Task: estimate the ML-r2SCAN shifted to the HSE06 gap result for YHoTeSeO in Cmcm.
Answer: birefringence at a wavelength of 589 nm 0.3

Task: estimate the ML-r2SCAN result for the ytterbium cadmium copper arsenide YbCd3Cu4As2 in P-3m1, No. 164.
Answer: electronic DOS at the Fermi energy 0.29 per eV per atom

Task: estimate the ML-r2SCAN+rVV10 result for C8H4CuN4NiS4 in P42/mmc, No. 131 (T/K = 300).
Answer: median mean free path (MFP) of heat-conducting phonons 7 nm

Task: estimate the ML-r2SCAN result for the titanium copper germanide TiCuGe in Pnma, No. 62.
Answer: product of resistivity and mean free path 21 ×10⁻¹⁶ Ω m²